FeGe–AlGaAs2(001) interface / ML-r²SCAN / interface energy 1.62 J/m²
NbMnTe (space group F-43m) / ML-r²SCAN+rVV10 / predicted band gap 0.32 eV
PdBi2/ML α-In2Se3 (octahedral In down) contact / ML-r²SCAN+rVV10 with HSE06 band edges (remark: this method failed a lab check) / electron barrier -0.50 eV
Na4SO4Te (space group P213) / ML-r²SCAN / static permittivity 6.7
Bi5Ca4Ra6Br5 (space group R-3m) / ML-r²SCAN+rVV10 / hole mass 1.39 m_e
1T-TaSe2/ML arsenene contact / ML-r²SCAN+rVV10 / unrelaxed work of separation 0.28 J/m²
La12ZrSc4Sn4 (space group P-62m) / ML-r²SCAN / shear modulus 23.0 GPa
junction between SrGeO3 and BaZrO3 (substrate: LaGaO3(001)) / an ML model of a dielectric-dependent hybrid+SOC (remark: this method failed a lab check) / hole barrier from the first layer into the second 0.29 eV
amorphous SiO2–HfO2 dielectric stack incorporating a layer of P–Ca–O with cation fractions of 75% P and 25% Ca / ML-r²SCAN (remark: a learned potential made the glass; this method failed a lab check; the HfO2 is largely crystalline) / threshold shift -0.546 V
Ac2AgRbF8 (space group C2/c) / ML-r²SCAN / hole mass 20.9 m_e
AgInSe2O8 (space group C2/m) / ML-r²SCAN / static permittivity 8.7
In2Cd3KCsSb14 (space group P2), temperature: 300 / ML-r²SCAN+rVV10 / mean lattice thermal conductivity with one isotope of each element at 300 K by the Boltzmann equation in r2SCAN 0.65 W/(m K)
B4C (tetraboron carbide) (space group Cm), hafnium atom occupying a boron lattice site / an ML model of the study of a defect (r²SCAN, against HSE06's band edges) (remark: further charges may be stable) / defect's formation energy in mid-gap, under the growth that favours it 5.74 eV
Fm-3m Li2O(111) on C2/m Ni3Sn4(001) / ML-r²SCAN+rVV10 (remark: this method failed a lab check) / work of separation 0.75 J/m²
Sr2GeO5 (space group R3m), (01-11) facet, from the bulk band edges / ML-HSE / ionization energy 5.97 eV
R-3m RbLuSe2(0001) on P63/mmc Al5C3N(0001) / ML-r²SCAN+rVV10 with HSE06 band edges / valence offset (film less substrate) 2.32 eV